Estimated by a model fitted to DFT

We ran surrogate r2SCAN+rVV10 on CuAl(11-2) (C2/m) deposited on HfSiO4(101) (I41/amd) (remark: this method failed a lab check: work of separation) and found that its work of separation is 1.31 J m⁻².
When CoPt(001) (P4/mmm) deposited on Ni2In3(10-10) (P-3m1) is calculated with surrogate r2SCAN+rVV10, the work of separation is 3.47 J m⁻².
We ran surrogate r2SCAN+rVV10 on R-3m LiPb(10-11) on P42/mnm SnO2(100) (remark: this method failed a lab check: work of separation) and found that its work of separation is 1.82 J m⁻².
When a Ta(110)/GeO2(100) (rutile type) stack is calculated with surrogate r2SCAN+rVV10 (remark: this method failed a lab check: a work of adhesion's change between two substrates), the work of separation is 4.26 J m⁻².
When Zr5Te4(110) (I4/m) deposited on Bi2TeO6(010) (Cmce) is calculated with surrogate r2SCAN+rVV10 (remark: this method failed a lab check: work of separation), the work of separation is 2.3 J m⁻².
When Ag2F(10-10) (P-3m1) deposited on NbO(100) (Pm-3m) is calculated with surrogate r2SCAN+rVV10, the work of separation is 3.06 J m⁻².
When TaIr3(110) (Pm-3m) deposited on Na2S(110) (Fm-3m) is calculated with surrogate r2SCAN+rVV10 (remark: this method failed a lab check: work of separation), the work of separation is 1.52 J m⁻².
We ran surrogate r2SCAN+rVV10 on a Be(0001)/Ca-ended orthorhombic perovskite-structured CaSnO3(010) stack (remark: this method failed a lab check: a work of adhesion's change between two substrates) and found that its work of separation is 1.48 J m⁻².
We ran surrogate r2SCAN+rVV10 on Ti2C(110) (Fd-3m) deposited on Sn(100) (I41/amd) and found that its work of separation is 3.45 J m⁻².
When Pm-3m BaNbO3(111) on Fd-3m Ge(110) is calculated with surrogate r2SCAN+rVV10 (remark: this method failed a lab check: work of separation), the work of separation is 2.66 J m⁻².
We ran surrogate r2SCAN+rVV10 on TaAs2(10-1) (C2/m) deposited on NbAs2(20-1) (C2/m) and found that its work of separation is 1.37 J m⁻².
We ran surrogate r2SCAN+rVV10 on a Cu(111)/Mn5Si3-structured Ti5Si3(10−10) stack (remark: this method has passed no lab check, and failed one on pairs that react) and found that its work of separation is 3.39 J m⁻².
We ran surrogate r2SCAN+rVV10 on Cu(110) (Fm-3m) deposited on MgH2(110) (P42/mnm) (remark: this method failed a lab check: work of separation) and found that its work of separation is 1.48 J m⁻².
When TaC(100) (Fm-3m) deposited on ThO2(110) (Fm-3m) is calculated with surrogate r2SCAN+rVV10 (remark: this method failed a lab check: work of separation), the work of separation is 0.95 J m⁻².
When Hf3Te2(001) (I4/mmm) deposited on LaTe(100) (Fm-3m) is calculated with surrogate r2SCAN+rVV10, the work of separation is 0.62 J m⁻².
We ran surrogate r2SCAN+rVV10 on YbPd(111) (Pm-3m) deposited on Li2S(111) (Fm-3m) (remark: this method failed a lab check: work of separation) and found that its work of separation is 0.84 J m⁻².
When Fm-3m Pb(111) on Pnma ZrPtGe(101) is calculated with surrogate r2SCAN+rVV10, the work of separation is 1.78 J m⁻².
We ran surrogate r2SCAN+rVV10 on P-3m1 SnS2(0001) on R-3m RbSmSe2(0001) and found that its work of separation is 0.36 J m⁻².
When V8N(100) (P42/mnm) deposited on Si(100) (Fd-3m) is calculated with surrogate r2SCAN+rVV10 (remark: this method failed a lab check: work of separation), the work of separation is 3.83 J m⁻².
When La(001) on Zr-ended ZrB2(0001) (aluminium diboride structure) is calculated with surrogate r2SCAN+rVV10 (remark: this method has passed no lab check, and failed one on pairs that react), the work of separation is 2.49 J m⁻².
When SnSe(010) (Cmcm) deposited on Si(100) (Fd-3m) is calculated with surrogate r2SCAN+rVV10, the work of separation is 1.04 J m⁻².
We ran surrogate r2SCAN+rVV10 on MnPt(001) (P4/mmm) deposited on Ca(111) (Fm-3m) and found that its work of separation is 2.8 J m⁻².
We ran surrogate r2SCAN+rVV10 on Nb5Ge3(110) (I4/mcm) deposited on AlN(10-10) (P63mc) (remark: this method failed a lab check: work of separation) and found that its work of separation is 2.87 J m⁻².
We ran surrogate r2SCAN+rVV10 on a Ce(001)/N-ended δ-MoN-structured MoN(11−20) stack (remark: this method has passed no lab check, and failed one on pairs that react) and found that its work of separation is 3.46 J m⁻².